Estimates, from a fitted model

For each compound: ML-estimated bandgap [electronvolts]; ML-estimated room-temperature thermal conductivity [W/(cm K)]; ML-estimated melting point [K]; ML-estimated compression modulus [GPa]; ML-estimated atomic volume Ω [Å³]
PbNiS$_{3}$ = 0.71 0.0164 1019 45 20.1
CaCsCO$_{3}$Br (P-6m2) = 6.10 0.0134 1227 39 19.84
Ca$_{10}$V$_{0.48}$Ge$_{15.52}$B$_{6}$O$_{51}$ = 4.76 0.0226 1545 110 11.83
W$_{3}$Na$_{2}$Sr$_{5}$O$_{15}$ = 3.74 0.0194 1912 100 13.54
CuSm2SrO5 (Pnma, #62) = 2.16 0.0226 2139 130 13.80
Ge$_{0.4}$Si$_{0.6}$O$_{2}$ = 7.09 0.072 1414 44 12.73
BaAl$_{2}$Se$_{4}$ = 4.19 0.0141 1494 32 28.5
Cs$_{4}$HgSe$_{4}$H$_{0.97}$F$_{0.03}$O$_{0.5}$ = 1.77 0.00345 737 15 35.1